Properties predicted by machine learning for possibly hypothetical materials (not calculations):

According to ML-r²SCAN+rVV10, Hf<sub>0.86</sub>Lu<sub>0.1</sub>Al<sub>0.04</sub>O<sub>0.772</sub>N<sub>0.772</sub> glass (remark: a learned potential made the glass) has a formation energy per atom (E<sub>form</sub>) of -2.69 eV per atom.
At the ML-r²SCAN+rVV10 level, amorphous Si94Co6 oxide (remark: a learned potential made the glass) shows a formation energy per atom (E<sub>form</sub>) of -2.94 eV per atom.
At the ML-r²SCAN+rVV10 level, (SnO<sub>2</sub>)<sub>0.553</sub>(Al<sub>2</sub>O<sub>3</sub>)<sub>0.258</sub>(ZnO)<sub>0.189</sub> glass (remark: a learned potential made the glass) shows a formation energy per atom (E<sub>form</sub>) of -2.28 eV per atom.
At the ML-r²SCAN+rVV10 level, amorphous Ti58Sc42 oxide (remark: a learned potential made the glass) shows a formation energy per atom (E<sub>form</sub>) of -3.52 eV per atom.
According to ML-r²SCAN, Pd<sub>29</sub>Nb<sub>5</sub>B<sub>66</sub> glass (at.%) (remark: a learned potential made the glass) has a formation energy per atom (E<sub>form</sub>) of 0.06 eV per atom.
At the ML-r²SCAN+rVV10 level, Ge<sub>24</sub>As<sub>7</sub>Sb<sub>14</sub>Se<sub>55</sub> glass (at.%) (remark: a learned potential made the glass) shows a formation energy per atom (E<sub>form</sub>) of -0.14 eV per atom.
According to ML-r²SCAN+rVV10, amorphous Si90B10 at 2.244 g/cm³ (remark: a learned potential made the glass) has a formation energy per atom (E<sub>form</sub>) of 0.31 eV per atom.
At the ML-r²SCAN+rVV10 level, amorphous In66Mg30Ge4 oxide (remark: a learned potential made the glass) shows a formation energy per atom (E<sub>form</sub>) of -2.05 eV per atom.